Machine-learning estimates

- zinc oxide (0001) covered by hafnium disilicide: ML-r²SCAN areal energy density of the interface -3.1 J/m²
- germanium (110) covered by PtCoO<sub>2</sub>: ML-r²SCAN areal energy density of the interface -1.6 J/m²
- indium phosphide (001) covered by yttrium dicarbide: ML-r²SCAN areal energy density of the interface -0.4 J/m²
- zinc sulfide (110) covered by ZrIr<sub>3</sub>: ML-r²SCAN areal energy density of the interface 0.7 J/m²